Estimates for ideal, clean interfaces

| Formula | Functional | Remark | Work of separation [J/m^2] |
|---|---|---|---|
| Pm (0001) (P6<sub>3</sub>/mmc) on a Cs<sub>2</sub>HgO<sub>2</sub> (001) (I4/mmm) substrate | ML-estimated r²SCAN+rVV10 | this method failed a lab check: work of separation | 1.24 |